Cs₆K₂CuBiSb₂ [P2₁]; ML-r2SCAN shifted to the HSE06 gap with spin–orbit coupling; long-wavelength refractive index: 2.61
BOH [Cm]; ML-r2SCAN+rVV10 shifted to the HSE06 gap; long-wavelength refractive index: 1.591